# Output of a DFT surrogate for possibly hypothetical materials (not simulated directly)

Crystal	Theory	Remark	Schottky barrier Φn [eV]
film of Pd3B (001) on BaGeO3 (001)	ML-r2SCAN+rVV10 with HSE06 band edges	this method failed a lab check	1.48
film of PrHg (110) on GaSb (110)	ML-r2SCAN+rVV10 with HSE06 band edges	this method failed a lab check; 4f levels left out	0.41
Fm-3m Co2FeSi(111) on P42/nmc HgI2(001)	ML-r2SCAN+rVV10 with HSE06 band edges	this method failed a lab check	0.10
film of IrGe (011) on AgScO2 (01-12)	ML-r2SCAN+rVV10 with HSE06 band edges	this method failed a lab check	1.26
film of Ta2AlC (0001) on ScTaO4 (11-1)	ML-r2SCAN+rVV10 with HSE06 band edges	this method failed a lab check	1.25
film of YAg (100) on cubic ZrO2 (111)	ML-r2SCAN+rVV10 with HSE06 band edges	this method failed a lab check	0.60
film of YPt3 (100) on Cu2GeS3 (010)	ML-r2SCAN+rVV10 with HSE06 band edges	this method failed a lab check	0.37
film of WN (10-10) on NaI (100)	ML-r2SCAN+rVV10 with HSE06 band edges	this method failed a lab check	3.33
C2/m Ni3Sn4(20-1) on Fm-3m CaTe(100)	ML-r2SCAN+rVV10 with HSE06 band edges	this method failed a lab check	0.91
Cmcm CrB(010) on R-3c Ga2O3(0001)	ML-r2SCAN+rVV10 with HSE06 band edges	this method failed a lab check	0.78
film of Ta2N (10-10) on t-HfO2 (001)	ML-r2SCAN+rVV10 with HSE06 band edges	this method failed a lab check	1.84
Fm-3m PaAs(100) on I23 Bi12GeO20(100), fit 3	ML-r2SCAN+rVV10 with HSE06 band edges	this method failed a lab check	0.43
film of cubic TaN (100) on RaF2 (110)	ML-r2SCAN+rVV10 with HSE06 band edges	this method failed a lab check	1.13
film of InBi (102) on InGaP2 (100) [zincblende (110)]	ML-r2SCAN+rVV10 with HSE06 band edges	this method failed a lab check	1.09
film of V (110) on CaO (100)	ML-r2SCAN+rVV10 with HSE06 band edges	this method failed a lab check	1.01
film of Ti4O5 (001) on Ba3P2O8 (0001)	ML-r2SCAN+rVV10 with HSE06 band edges	this method failed a lab check	1.66
film of Mo3Ge (100) on PbS (100)	ML-r2SCAN+rVV10 with HSE06 band edges	this method failed a lab check	-0.04
film of NiSb (10-11) on LaN (100)	ML-r2SCAN+rVV10 with HSE06 band edges	this method failed a lab check	-0.34
film of Ir3Ge7 (100) on SrBiO3 (010)	ML-r2SCAN+rVV10 with HSE06 band edges	this method failed a lab check	0.13
film of NiAs (10-10) on CaAl4O7 (110)	ML-r2SCAN+rVV10 with HSE06 band edges	this method failed a lab check	2.56
film of Pd (100) on NaBr (100)	ML-r2SCAN+rVV10 with HSE06 band edges	this method failed a lab check	1.85
film of Cr (111) on Cr2O3 (10-11)	ML-r2SCAN+rVV10 with HSE06 band edges	this method failed a lab check	1.75
film of tetragonal YSi2 (001) on La2Hf2O7 (110)	ML-r2SCAN+rVV10 with HSE06 band edges	this method failed a lab check	2.01
film of SrPd5 (10-10) on LiNbO3 (11-20)	ML-r2SCAN+rVV10 with HSE06 band edges	this method failed a lab check	0.76
film of Nb (110) on Tb2O2Te (102)	ML-r2SCAN+rVV10 with HSE06 band edges	this method failed a lab check; 4f levels left out	0.24
film of PdAs2 (100) on NaN3 (01-12)	ML-r2SCAN+rVV10 with HSE06 band edges	this method failed a lab check	3.53
film of W2C (010) on TiO2 (101) [P4_2/mnm]	ML-r2SCAN+rVV10 with HSE06 band edges	this method failed a lab check	0.68
film of YMg (110) on SrMoO4 (001)	ML-r2SCAN+rVV10 with HSE06 band edges	this method failed a lab check	0.45
film of Au (111) on BaB2O4 (11-20)	ML-r2SCAN+rVV10 with HSE06 band edges	this method failed a lab check	3.89
Im-3m Na(110) on Fdd2 Au2O3(010)	ML-r2SCAN+rVV10 with HSE06 band edges	this method failed a lab check	1.09
Pm-3m PdCu3(100) on F-43m InP(110)	ML-r2SCAN+rVV10 with HSE06 band edges	this method failed a lab check	0.37
Fm-3m Pt(111) on Pnnm FeAs2(010)	ML-r2SCAN+rVV10 with HSE06 band edges	this method failed a lab check	0.37